# Surrogate-model predictions for materials that may not exist (not calculations)

[ML-DFT (r2SCAN)] MnPd4Sb [C2/m]: second-order elastic constant C66 = 56.7 GPa
[ML-r2SCAN+U] CsZnCrF6 [Imma]: net magnetization = 0.151 T
[ML-r2SCAN+U shifted to the HSE06 gap] NiF3 (nickel(III) fluoride) [R-3]: optical constant n at 589 nm = 2.27
[ML-DFT (r2SCAN)] Ca4La4Cu3B4Rh [P1]: first (lowest) plasmon energy = 11.1 eV
[ML-DFT (r2SCAN)] C11H17ClO2 [P-1]: vibrational Helmholtz energy A_vib at 298 K = 191 meV per atom
[ML-DFT (r2SCAN)] KPt2Se3 [R-3m]: Young's modulus of elasticity = 40.5 GPa
[ML-r2SCAN+rVV10] K2Pt(OH)6 [P-3]: first moment of the normalized phonon density of states = 886 1/cm
[ML-DFT (r2SCAN)] MgNiGa5 [P4/mmm]: Im ε_inter at ħω = 1 eV = 56